# Surrogate-model predictions for real and hypothetical materials

ML-r2SCAN+rVV10 run on ScBiSe3 (No. 36) finished: distance to the next valence band = 0.333 eV